compound & space group & system & method & remark & result \\
\hline
NSb$_{3}$ & R$\bar{3}$m & (0001)-oriented surface & ML-RPBE & - & DFT (RPBE) adsorption energy for O* 1.2 eV \\
HfZnGaN$_{3}$ & I4$_{1}$/amd & - & ML-r2SCAN & - & high-frequency relative permittivity 7.4 \\
La$_{2}$Cu$_{17}$ & R$\bar{3}$m & - & ML-r2SCAN, quasi-harmonic to first order & - & r2SCAN-calculated average linear thermal expansivity at T = 300 K 15 ppm/°C \\
ErSbO$_{4}$ & P$\bar{1}$ & T/K = 300 & ML-r2SCAN & - & lattice contribution to thermal conductivity in the isotopically pure limit 5 W/(m K) \\
Al(100) (Fm$\bar{3}$m) on top of GeO$_{2}$(100) (P4$_{2}$/mnm), fit 3 & - & - & ML-r2SCAN+rVV10 with HSE06 band edges & this method failed a lab check & Φ$_{Bn}$ -0.2 eV \\
Cd$_{3}$BeSe$_{4}$ & P$\bar{4}$3m & (210)-oriented surface, from the bulk band edges & ML-r2SCAN+rVV10 & - & ionization potential (IP) 6.1 eV \\
Sr$_{2}$Lu$_{2}$O$_{5}$ & Cmc2$_{1}$ & - & ML-r2SCAN & - & hole effective mass m$_{p}$* 2.7 m_e \\
Sr2Ga3Ni3Ge9 & Pma2 & (100) surface & an ML model of the study of adsorption in HSE06+D4 (starting from r2SCAN's structures) & - & HSE06+D4 adsorption energy of hydrogen -0.5 eV \\